Surrogate-model predictions

Q: What does surrogate HSE06 give for B occupying one In site as a nearest neighbour of a single N interstitial in zinc-blende InP (remark: shallow levels aren't counted)?
A: The 0/-1 level below the conduction band minimum is 0.38 eV.

Task: estimate the ML-predicted HSE06 result for interstitial Cu beside interstitial Cl in monoclinic ZrO2 [P21/c] (remark: shallow levels aren't counted).
Answer: ε(+2/+1) measured down from the conduction band edge 2.84 eV

Task: estimate the estimated HSE06 result for the Cr_i-H_i pair in 4H-SiC (remark: shallow levels aren't counted).
Answer: +3/+2 level below the conduction band minimum 2.84 eV

Q: What does ML-HSE06 give for one Ag atom in place of a host Si atom immediately neighbouring one Te atom in place of a host Si atom in diamond cubic Si [Fd-3m] (remark: shallow levels aren't counted)?
A: The CBM-referenced depth of ε(+2/+1) is 1.11 eV.

Q: What does ML-HSE06 give for a niobium atom occupying a boron site beside substitutional arsenic on the boron sublattice in cubic BAs [F-43m] (remark: shallow levels aren't counted)?
A: The energy of the +3/+2 transition below the conduction band bottom is 1.75 eV.

Q: What does surrogate HSE06 give for interstitial Cu beside S at a N site in wurtzite GaN (remark: shallow levels aren't counted)?
A: The E_C − ε(+2/0) is 0.63 eV.

Task: estimate the estimated HSE06 result for Ca on Zr's site next to Lu on Si's site in ZrSiO4 [I41/amd] (remark: shallow levels aren't counted).
Answer: E_C − ε(+2/+1) 6.43 eV

Q: What does ML-predicted HSE06 give for an extra Mn atom between lattice sites paired with Al substituting for Hf at nearest-neighbour distance in monoclinic HfO2 [P21/c] (remark: shallow levels aren't counted)?
A: The transition level below conduction band (0/-1) is 1.75 eV.

Q: What does ML-predicted HSE06 give for the Cl_S-F_S complex in zinc-blende ZnS (remark: shallow levels aren't counted)?
A: The energy of the +2/0 transition below the conduction band bottom is 1.13 eV.

Q: What does surrogate HSE06 give for the Sc_Si-Ti_Si complex in Si2N2O [Cmc21] (remark: shallow levels aren't counted)?
A: The energy of the -2/-3 transition below the conduction band bottom is 0.06 eV.

Q: What does ML-predicted HSE06 give for P on Si's site next to interstitial Cu in α-quartz SiO2 (remark: shallow levels aren't counted)?
A: The charge transition level (+2/0) below the conduction band minimum is 3.93 eV.

Task: estimate the ML-HSE06 result for an extra Co atom between lattice sites next to one Ti atom in place of a host Mg atom in rock-salt MgO (remark: shallow levels aren't counted).
Answer: transition level below conduction band (0/-1) 0.5 eV

Q: What does estimated HSE06 give for Re occupying one Mo site adjacent to P substituting for Mo in bulk 2H-MoS2 (remark: shallow levels aren't counted)?
A: The 0/-1 thermodynamic level below the CBM is 0.03 eV.

Task: estimate the ML-estimated HSE06 result for a complex of C in place of one As atom and Cu replacing an Al atom in zinc-blende AlAs [F-43m] (remark: shallow levels aren't counted).
Answer: distance of the -2/-3 level below the conduction band 0.58 eV

Task: estimate the estimated HSE06 result for C on O's site next to Na on Zr's site in HfZrO4 [Pc] (an ordered alloy) (remark: shallow levels aren't counted).
Answer: charge transition level (+3/+1) below the conduction band minimum 2.75 eV

Q: What does ML-predicted HSE06 give for the C-on-O substitution and the Y_La substitutional defect on neighbouring sites in hexagonal La2O3 (remark: shallow levels aren't counted)?
A: The CBM-referenced depth of ε(+2/0) is 2.23 eV.